crystal & symmetry & method & intrinsic resistivity at 300 K [μΩ cm] \\
\hline
Hf4GaGeRh2Au3 & No. 65 & ML-PBEsol + SOC & 69 \\
Ta2AlC & No. 194 & ML-PBEsol & 13.7 \\
Ni2Al & No. 71 & ML-PBEsol & 7.2 \\
SrRuO3 & No. 62 & ML-PBEsol & 58 \\
Zr2TiN3 & No. 164 & ML-PBEsol & 17.9 \\
Al3C & No. 187 & ML-r2SCAN & 8.1 \\
Sc3MoGa2 & No. 65 & ML-r2SCAN & 54 \\
HoYRu2B4 & No. 26 & ML-r2SCAN & 127 \\
Cr2SbTe2 & Cmce & ML-PBEsol + SOC & 78 \\
MnCoCrGe & No. 216 & ML-PBEsol & 62 \\
Fe3Pd2 & No. 123 & ML-PBEsol + SOC & 4.45 \\
BaPtGa & No. 198 & ML-r2SCAN & 56 \\
Zn2Sn & Imm2 & ML-PBEsol & 12.5 \\
AlIr3 & No. 194 & ML-PBEsol + SOC & 52 \\
Ir3ON & No. 12 & ML-r2SCAN & 19.7 \\
La2AlNi2 & No. 127 & ML-r2SCAN & 78 \\